Output of a DFT surrogate for possibly hypothetical materials (not first-principles results)

Crystal & Space group & System & Method & Remark & Result \\
\hline
stillwellite-type LaSiBO$_{5}$ & P3$_{1}$ & nitrogen dopant on an oxygen site & ML-HSE06 & further charges may be stable & charge-state transition level (0/-) referenced to the VBM 1.9 eV \\
MoSi$_{2}$ (101) (molybdenum disilicide structure) covered by Ni (111) & - & - & ML-r²SCAN+rVV10 & this method failed a lab check & interface separation energy 4.3 J/m^2 \\